Estimates for ideal, clean interfaces

Formula  Functional  Remark  Ideal work of separation [J m⁻²]
Nb3Pt (110) on InBr (110)  estimated r²SCAN+rVV10  this method failed a lab check: work of separation  2.15
Pm-3m ErMg(100) on P63/mmc Ru(0001)  estimated r²SCAN+rVV10  -  3.8
Ir4Si5 (100) on CuInS2 (101)  estimated r²SCAN+rVV10  this method failed a lab check: work of separation  1.26
NiSi (111) on CaGa2As2 (10-14)  estimated r²SCAN+rVV10  this method failed a lab check: work of separation  1.73
Co2MnSi (111) on PdCoO2 (01-12)  estimated r²SCAN+rVV10  -  2.98
Pm-3m RuAl(110) on Pnma Co2Si(001)  estimated r²SCAN+rVV10  -  3.94
YAg (100) on Ti (10-10)  estimated r²SCAN+rVV10  -  2.82
ThSe2 (101) on As2S3 (010)  estimated r²SCAN+rVV10  -  0.28
Ba2ZrS4 (001) on PbTe (100)  estimated r²SCAN+rVV10  -  0.5
Ag (111) on RuAl (111)  estimated r²SCAN+rVV10  -  2.73
Sn (100) in contact with NbSi2 (0001)  estimated r²SCAN+rVV10  this method has passed no lab check, and failed one on pairs that react  1.86
Zr3Ge (100) on MgAl2O4 (100)  estimated r²SCAN+rVV10  this method failed a lab check: work of separation  2.62
P6422 TaSi2(10-10) on P42/mnm MoO2(100)  estimated r²SCAN+rVV10  -  2.27
Mo3Ga (111) on Nb (110)  estimated r²SCAN+rVV10  -  4.55
RbDyO2 (10-14) on TaRuSb (110)  estimated r²SCAN+rVV10  -  1.29
ThNi2 (0001) on NbO (100)  estimated r²SCAN+rVV10  -  4.19
Pd3S (001) on Cs2TeCl6 (110)  estimated r²SCAN+rVV10  this method failed a lab check: work of separation  0.4
Ti3SiC2 (0001) on InTe (100)  estimated r²SCAN+rVV10  -  2.95
LaPd3 (111) on K2Te (111)  estimated r²SCAN+rVV10  this method failed a lab check: work of separation  0.86
Be (0001) on Ti5Te4 (110)  estimated r²SCAN+rVV10  -  1.04
Pnma Ru2Si(001) on P6/mmm YSi2(10-11)  estimated r²SCAN+rVV10  -  3.68
Ag(111) on PbWO4(101) (scheelite structure)  estimated r²SCAN+rVV10  this method failed a lab check: a work of adhesion's change between two substrates  0.54
BaNb2O6 (010) on Sr2Ge (001)  estimated r²SCAN+rVV10  -  1.17
Cmc21 MoP2(010) on P63/mmc Ti3SiC2(0001)  estimated r²SCAN+rVV10  -  3.75
Ti (10-10) on CoSn2 (110)  estimated r²SCAN+rVV10  -  3.74
SrMg2Bi2 (0001) on InSe (0001) (P-6m2)  estimated r²SCAN+rVV10  -  0.34
YRh2 (110) on tetragonal HfO2 (100)  estimated r²SCAN+rVV10  this method failed a lab check: work of separation  2.27
P-43m Cu3TaS4(110) on I41/a SrMoO4(001)  estimated r²SCAN+rVV10  -  0.54
LaPd3 (100) on Ag (110)  estimated r²SCAN+rVV10  -  2.79
CoAl (110) in contact with MgTiO3 (10−14)  estimated r²SCAN+rVV10  this method failed a lab check: a work of adhesion's change between two substrates  1.3
Ta2N (0001) on PdSb2 (111)  estimated r²SCAN+rVV10  -  3.4
Ti (0001) in contact with Ti-ended Ti3SiC2 (0001)  estimated r²SCAN+rVV10  this method has passed no lab check, and failed one on pairs that react  4.12